These calculated values have been blurred a little, so none is exact.

The predicted migration barrier (within the (0 0 1) plane) for Fe diffusing interstitially in wurtzite GaN (P6₃mc, #186, charge state +1, unpaired electrons: 3), using approximate DFT (r2SCAN), is about 1.03 eV.
The metastable transition level above valence band (-3/-4) for Ge at the Y position next to Ge at the Y position (Ge_Y–Ge_Y) in cubic Y₂O₃ (Ia3̄, #206) (remark: some electrons of Ge_Y–Ge_Y(-4) may be the host's own; the host may rearrange around Ge_Y–Ge_Y(-4)), according to approximate PBE0, is 6.00 eV.
In the approximate hybrid DFT (HSE06) description of Al at the Si position next to Al at the Si position (Al_Si–Al_Si) in quartz (SiO₂) (P3₂21, #154), the transition level above valence band (0/-1) is 0.77 eV.
System: vanadium in Mo at 500 K; functional: approximate DFT (r2SCAN); free energy of segregation to grain boundaries: -0.34 eV.
When As substituting for Si in atomic layer 2 of the interface between amorphous Ti₀.₅₀Si₀.₅₀ and Si (site 2, coordinated by 1 Ti and 4 Si, sample 26) is treated with approximate r²SCAN (VASP, unrelaxed, k points: 4), the segregation energy from the bulk is -0.33 eV.
For the segregation energy per defect for a Σ3(112) grain boundary in W with H in hole 3 and Si for its tight atom, the approximate HSE06 (Ansatz, on a learned potential's structure, mesh ang: 24) value is about 0.5 eV.
For B at the Si position next to C at the N position (B_Si–C_N) in β-Si₃N₄ (P6₃/m, #176), the transition level above valence band (+2/+1) expected from approximate DFT (r2SCAN) is about 0.06 eV.
Density functional theory with approximate hybrid DFT (HSE06) puts the binding energy (positive if they attract) (Fermi level at the valence band's top) for N at the S position next to a S monovacancy (N_S–V_S) in tungstenite (WS₂) (P6₃/mmc, #194) at 0.88 eV.
Approximate r²SCAN+rVV10 with HSE06 band edges puts the valence offset (film less substrate) for the orthorhombic SiSe₂(110)/cubic ZnS(110) interface at 0.34 eV.
The binding energy (positive if they attract) (between neutral defects) obtained with approximate hybrid DFT (HSE06) for O on S's site next to interstitial H in 2H-MoS2 (P63/mmc) is about 0.82 eV.
If you need the top of the highest hop in which the guest moves for vacancy-mediated N diffusion on the Si sublattice in 3C-SiC (F4̄3m, #216, charge state +1, unpaired electrons: 2) (remark: In r2SCAN a form with the empty site further from the guest, or the host further rearranged, lies up to 0.4 eV below the lowest compact form; In r2SCAN the search met a form with two or more host atoms on other elements' sites, 6.0 eV under the path's top; The r2SCAN search in 128 sites also met a path whose top is at only about 4.5 eV), approximate hybrid DFT (HSE06) gives 5.07 eV.
What does approximate r²SCAN+rVV10 with HSE06 band edges give for the valence offset (film less substrate) of the cubic Rb₂S(110)/orthorhombic BaAu₂P₄(001) interface? about -1.51 eV.
At the approximate r²SCAN+rVV10 level, the work of separation for I4/m Ti5Te4(100) on F-43m GaSb(110) (remark: this method failed a lab check: work of separation) is about 0.04 J/m².
Going by approximate hybrid DFT (HSE06), the metastable transition level above valence band (+1/0) for S at the P position next to Sn at the In position (S_P–Sn_In) in zinc-blende InP (F4̄3m, #216) should be 1.3 eV.
For a substitutional Al dopant next to a substitutional In dopant (Al_Si–In_Si) in diamond cubic Si (Fd3̄m, #227), the approximate DFT (r2SCAN) lowest energy found relative to the nearest pair (charge -2, 4.52 Å apart) is about -0.6 eV.
[approximate hybrid DFT (HSE06)] The partition energy (inside In0.25Ga0.75As less inside GaAs) for substitutional Se on the As site at the In₀.₂₅Ga₀.₇₅As/GaAs(001) interface (1.56×10¹⁴/cm²) is about -0.04 eV.
